Q: What does an ML model of a learned potential give for amorphous As42Si10Sb8S24Te16?
A: The specific mass is 4.02 g/cc.

Task: estimate the ML model of a learned potential result for Te-Bi glass (20 at.% Bi, balance Te).
Answer: specific mass 5.94 g/cc

Task: estimate the ML model of a learned potential result for Se<sub>0.64</sub>Al<sub>0.28</sub>Si<sub>0.08</sub> glass.
Answer: specific mass 3.56 g/cc

Task: estimate the ML model of a learned potential result for SiTaON glass (19.6 at.% Si, 14.8 at.% Ta, 43.9 at.% O and 21.6 at.% N).
Answer: specific mass 4.90 g/cc